Formula, Symmetry, Case, Functional, Remark, Result
hexagonal ZrRe₆B₃, P6₃mc, -, ML-r²SCAN, -, bulk modulus 332 GPa
P42/mnm ZnF2(101) on P63mc BeO(10-10), -, -, ML-r2SCAN+rVV10 with HSE06 band edges, -, barrier height for holes going from the film to the substrate -1.2 eV
tetragonal ScRh₂Pt, P4/mmm, (111) surface plane, ML-r²SCAN, -, electron work function 4.4 eV
In₀.₇₅Ga₀.₂₅As₀.₈₁₂₅Sb₀.₁₈₇₅/InGaAs (In fraction 0.9375) interface grown on Ge(110), -, -, ML-HSE06+SOC, this method failed a lab check, barrier height for holes going from the first layer to the second layer 0.2 eV
α-Ga₂O₃ (0001)/ZrSi interface, -, -, ML-r2SCAN with HSE06 band edges, this method failed a lab check, Ec − EF at the interface 0.2 eV
tetragonal ordered Mg₀.₈Zn₀.₂S, I4̄, -, ML-r²SCAN, -, estimated E_gap 3.8 eV
Fe (110)/C (111) (diamond type) interface, -, -, ML-r2SCAN+rVV10, this method failed a lab check, interface separation energy 2.5 J/m²
a-Si₀.₆₂Mg₀.₁₇La₀.₁₁Al₀.₁O₀.₆₉N₀.₆₉, -, -, ML-r²SCAN, a learned potential made the glass, total dielectric constant (electronic + ionic) 10
triclinic C₁₇H₁₇BrN₂, P1̄, -, ML-r2SCAN+rVV10, -, effective mass (holes) 9 m_e
Cmce Ga(001) on Pnma YAlO3(001), -, -, ML-r2SCAN+rVV10 with HSE06 band edges, this method failed a lab check, Ec − EF at the interface 3.3 eV
Ti (0001)/TiO₂ (101) (rutile type) interface, -, -, ML-r2SCAN+rVV10 with HSE06 band edges, -, Ec − EF at the interface 0.4 eV
bilayer Ca(SH)2, -, -, ML-r2SCAN+rVV10, this method failed a lab check, separation energy per unit area 0.29 J/m²